Neural-network predictions for possibly hypothetical materials.

## interface between Mo3Ir and amorphous ZrO2
ML-r²SCAN results
remark: a learned potential made the glass; this method failed a lab check
effective work function (EWF): 4.13 eV

## interface between crystalline Ta3MoC4 and amorphous Al2O3
ML-r²SCAN results
remark: a learned potential made the glass; this method failed a lab check
effective work function (EWF): 3.97 eV

## crystalline Rh3Nb on amorphous HfO2
ML-r²SCAN results
remark: a learned potential made the glass; this method failed a lab check
effective work function (EWF): 4.44 eV

## interface between CaLa and amorphous Al2O3
ML-r²SCAN results
remark: a learned potential made the glass; this method failed a lab check
effective work function (EWF): 3.31 eV

## largely disordered CrZr on amorphous SiO2
ML-r²SCAN results
remark: a learned potential made the glass; this method failed a lab check
effective work function (EWF): 3.50 eV

## crystalline W3YN4 on amorphous Al2O3
ML-r²SCAN results
remark: a learned potential made the glass; this method failed a lab check
effective work function (EWF): 4.08 eV

## interface between ScV and amorphous HfO2
ML-r²SCAN results
remark: a learned potential made the glass; this method failed a lab check
effective work function (EWF): 3.35 eV

## crystalline BeN on amorphous Al2O3
ML-r²SCAN results
remark: a learned potential made the glass; this method failed a lab check
effective work function (EWF): 3.99 eV

## interface between crystalline NbTiN2 and amorphous ZrO2
ML-r²SCAN results
remark: a learned potential made the glass; this method failed a lab check
effective work function (EWF): 3.67 eV

## W3Ca on amorphous HfO2
ML-r²SCAN results
remark: a learned potential made the glass; this method failed a lab check
effective work function (EWF): 3.27 eV

## interface between Ga3Si and amorphous Al2O3
ML-r²SCAN results
remark: a learned potential made the glass; this method failed a lab check
effective work function (EWF): 3.99 eV

## interface between crystalline AgCd and amorphous HfSiO4, interfacial oxygen 2 nm⁻²
ML-r²SCAN results
remark: a learned potential made the glass; this method failed a lab check
effective work function (EWF): 5.16 eV

## interface between Ti3Al and amorphous SiO2
ML-r²SCAN results
remark: a learned potential made the glass; this method failed a lab check
effective work function (EWF): 3.88 eV

## interface between crystalline SrMoC2 and amorphous HfO2, interfacial oxygen 4.5 nm⁻²
ML-r²SCAN results
remark: a learned potential made the glass; this method failed a lab check
effective work function (EWF): 3.64 eV

## interface between CuMo and amorphous ZrO2, interfacial oxygen 2 nm⁻²
ML-r²SCAN results
remark: a learned potential made the glass; this method failed a lab check
effective work function (EWF): 4.20 eV

## crystalline Os on amorphous ZrO2
ML-r²SCAN results
remark: a learned potential made the glass; this method failed a lab check
effective work function (EWF): 4.56 eV

## interface between W3Ta and amorphous ZrO2, interfacial oxygen 2 nm⁻²
ML-r²SCAN results
remark: a learned potential made the glass; this method failed a lab check
effective work function (EWF): 4.01 eV

## interface between Ru3Co and amorphous ZrO2
ML-r²SCAN results
remark: a learned potential made the glass; this method failed a lab check
effective work function (EWF): 4.50 eV

## Ta3Os on amorphous Al2O3
ML-r²SCAN results
remark: a learned potential made the glass; this method failed a lab check
effective work function (EWF): 3.90 eV

## interface between crystalline MoNb and amorphous HfO2
ML-r²SCAN results
remark: a learned potential made the glass; this method failed a lab check
effective work function (EWF): 3.89 eV

## crystalline Hf3TaC4 on amorphous Al2O3 with 4.5 O/nm² between them
ML-r²SCAN results
remark: a learned potential made the glass; this method failed a lab check
effective work function (EWF): 3.73 eV

## interface between largely disordered Ti3Os and amorphous Al2O3, interfacial oxygen 4.5 nm⁻²
ML-r²SCAN results
remark: a learned potential made the glass; this method failed a lab check
effective work function (EWF): 3.88 eV

## interface between Ti3Ag and amorphous Al2O3
ML-r²SCAN results
remark: a learned potential made the glass; this method failed a lab check
effective work function (EWF): 3.77 eV

## interface between Al3Sr and amorphous Al2O3
ML-r²SCAN results
remark: a learned potential made the glass; this method failed a lab check
effective work function (EWF): 3.36 eV

## interface between Sr3Fe and amorphous HfO2
ML-r²SCAN results
remark: a learned potential made the glass; this method failed a lab check
effective work function (EWF): 3.24 eV

## interface between Mg3Ag and amorphous HfO2
ML-r²SCAN results
remark: a learned potential made the glass; this method failed a lab check
effective work function (EWF): 3.29 eV

## interface between crystalline Ti3YC4 and amorphous ZrO2
ML-r²SCAN results
remark: a learned potential made the glass; this method failed a lab check
effective work function (EWF): 3.60 eV

## interface between crystalline Ta3Zr and amorphous HfO2, interfacial oxygen 4.5 nm⁻²
ML-r²SCAN results
remark: a learned potential made the glass; this method failed a lab check
effective work function (EWF): 3.74 eV

## interface between Fe3Ca and amorphous Al2O3
ML-r²SCAN results
remark: a learned potential made the glass; this method failed a lab check
effective work function (EWF): 3.34 eV

## interface between Ni3W and amorphous ZrO2
ML-r²SCAN results
remark: a learned potential made the glass; this method failed a lab check
effective work function (EWF): 4.30 eV

## interface between CoZn and amorphous HfO2, interfacial oxygen 2 nm⁻²
ML-r²SCAN results
remark: a learned potential made the glass; this method failed a lab check
effective work function (EWF): 4.28 eV

## interface between crystalline Zr3MoC4 and amorphous Al2O3
ML-r²SCAN results
remark: a learned potential made the glass; this method failed a lab check
effective work function (EWF): 3.91 eV